Estimates for ideal, clean interfaces

formula, method, remark, work of interfacial separation [J/m^2]
Ag2O(100)/PbS(100) stack, estimated r2SCAN+rVV10, -, 1.35
TaC(100)/BP(110) stack, estimated r2SCAN+rVV10, this method failed a lab check: work of separation, 1.33